Machine-learning estimates for real and hypothetical materials (not first-principles results):

compound, functional, remark, hole barrier [eV]
"Si(110) contacted by W5Si3, with interfacial Cl", ML-r²SCAN with HSE06 band edges, this method failed a lab check, 0.74
diamond(110) contacted by Zr5Si3, ML-r²SCAN with HSE06 band edges, this method failed a lab check, 1.10
CdZnTe2(001) contacted by YGa2, ML-r²SCAN with HSE06 band edges, this method failed a lab check, 1.00
ZnO(10-10) contacted by Nb4N5, ML-r²SCAN with HSE06 band edges, this method failed a lab check, 2.53